crystal, theory, remark, result
amorphous silicon yttrium oxide (Si0.95Y0.05O1.975), ML-DFT (r2SCAN), a learned potential made the glass, predicted Eg including tail states 5.18 eV
amorphous Si74Ti26 oxide, ML-hybrid DFT (HSE06), a learned potential made the glass, predicted Eg including tail states 4.95 eV
"a-Si-Sb (21 at.% Sb, balance Si)", ML-r2SCAN+D3, a learned potential made the glass, predicted energy gap excluding band tails 1.50 eV
"a-Se-S-Ga (15 at.% S and 14 at.% Ga, balance Se)", ML-hybrid DFT (HSE06), a learned potential made the glass, predicted energy gap excluding band tails 1.90 eV
"a-S-As-Sb (30 at.% As and 16 at.% Sb, balance S)", ML-hybrid DFT (HSE06), a learned potential made the glass, predicted energy gap excluding band tails 2.33 eV
"a-SiScYON (26.9 at.% Si, 6.4 at.% Sc, 4.1 at.% Y, 48.8 at.% O and 13.8 at.% N)", ML-DFT (r2SCAN), a learned potential made the glass, predicted Eg including tail states 3.52 eV
"a-Sb-As-Al (14 at.% As and 5 at.% Al, balance Sb)", ML-hybrid DFT (HSE06), a learned potential made the glass, predicted energy gap excluding band tails 1.30 eV
amorphous Sr62Si38 oxynitride with 12% N, ML-DFT (r2SCAN), a learned potential made the glass, predicted Eg including tail states 3.04 eV
"a-TaSiLaON (14.3 at.% Ta, 10.6 at.% Si, 8.3 at.% La, 61.4 at.% O and 5.3 at.% N)", ML-DFT (r2SCAN), a learned potential made the glass, predicted Eg including tail states 3.45 eV
amorphous Al54Si25Mg17Ti4 oxide, ML-DFT (r2SCAN), a learned potential made the glass, predicted Eg including tail states 3.46 eV
"a-TaSiON (18.6 at.% Ta, 12.4 at.% Si, 64.1 at.% O and 4.8 at.% N)", ML-DFT (r2SCAN), a learned potential made the glass, predicted Eg including tail states 3.24 eV
amorphous aluminum lanthanum oxide (Al0.57La0.43O1.5), ML-DFT (r2SCAN), a learned potential made the glass, predicted Eg including tail states 4.09 eV
"a-S-Ge-Te-As-Ga (27 at.% Ge, 13 at.% Te, 6 at.% As and 6 at.% Ga, balance S)", ML-hybrid DFT (HSE06), a learned potential made the glass, predicted energy gap excluding band tails 2.12 eV
amorphous Si52La48 oxynitride with 33% N, ML-DFT (r2SCAN), a learned potential made the glass, predicted Eg including tail states 3.18 eV
"a-MgSiLaON (24.8 at.% Mg, 15.4 at.% Si, 2.6 at.% La, 52.6 at.% O and 4.6 at.% N)", ML-hybrid DFT (HSE06), a learned potential made the glass, predicted Eg including tail states 4.58 eV
amorphous Ga11Te74Se15, ML-r2SCAN+D3, a learned potential made the glass, predicted energy gap excluding band tails 0.91 eV